1. triclinic K4Si6As7P2 in P1: ML-r2SCAN mean lattice thermal conductivity with one isotope of each element at 300 K by the Boltzmann equation in r2SCAN 0.71 W/(m K)
2. orthorhombic Cu2ZrO5 in Fdd2: ML-r2SCAN and HSE06 static dielectric constant 16.0
3. Co21Mg2B6 in Fm-3m, Co and Mg on each other's sites, charge: 0: ML-r2SCAN energy to exchange two nearby atoms 0.13 eV
4. monoclinic Pr3As2 in C2/m, (10-1) facet: ML-r2SCAN+D4 surface energy 0.80 J/m²
5. crystalline Rh3VN4 gate on a-HfO2, with 2 interfacial O atoms per nm²: ML-r2SCAN (remark: a learned potential made the glass) unrelaxed work of separation 2.88 J/m²
6. tetragonal Cu2Ge2O5 in P4_2: ML-r2SCAN+rVV10 estimated band gap 0.66 eV
7. orthorhombic KFeF3 in Cmcm, (130) facet, from the bulk band edges: ML-r2SCAN+U ionization potential 3.86 eV
8. amorphous S74Zn26 oxide: ML-r2SCAN+rVV10 (remark: a learned potential made the glass) Young's modulus 43.9 GPa